Neither calculated nor measured, every value below is a machine-learned model's estimate of what the named method would find. Some random noise has been added.

We consider the 1NN complex of Cu substituting for Ga with an extra Pt atom between lattice sites in GaP, for which the ML-predicted HSE06 binding energy (drop in energy from two distant neutral defects to one neutral pair) is about 2.47 eV.
We report the ML-predicted HSE06 pair binding energy (energy of the isolated neutral defects minus that of the neutral pair) for one Co atom in an interstitial position as a nearest neighbour of substitutional Ti on the Si site in 3C-SiC as 1.4 eV.
In the ML-predicted HSE06 description of the V_N defect paired with a single Fe interstitial at nearest-neighbour distance in Si2N2O, the pairing energy (isolated neutral defects minus neutral pair, positive if bound) is 4.74 eV.
The pair binding energy (energy of the isolated neutral defects minus that of the neutral pair) obtained with ML-predicted HSE06 for the 1NN complex of an interstitial Na atom with substitutional Li on the Ga site in GaP (F-43m) is 2.8 eV.
Property: pair dissociation energy (energy needed to split the neutral pair into isolated neutral defects); system: the 1NN complex of Sr occupying one In site with the Pd interstitial in InGaAs2; ML-predicted HSE06 value: about 0.96 eV.
The ML-predicted HSE06 result for the pair binding energy (neutral charge states, negative if unbound) of the 1NN complex of vanadium on the In sublattice with Bi substituting for In in In2O3 (Ia-3) is 0.7 eV.
Entry for the nearest-neighbour configuration of a single O interstitial and the Li interstitial in bulk 2H-WSe2: ML-predicted HSE06 binding energy (neutral pair relative to its separate neutral parts, positive if bound) = 0.3 eV.
Using ML-predicted HSE06, we find that the pair stabilization energy (energy saved by combining two neutral defects into a neutral complex) for a single P atom replacing Sn with Ag at an interstitial site as its nearest neighbour in SnO2 is about 1.9 eV.
